Predictions of a model fitted to DFT (not simulated directly)

compound & symmetry & theory & static dielectric constant κ \\
\hline
Mn$_6$SrBa$_3$O$_{18}$ & No. 146 & ML-r2SCAN+U, with HSE06's ε∞ & 18.3 \\
W$_2$ScLiO$_8$ & No. 13 & ML-HSE06 hybrid DFT & 17.4 \\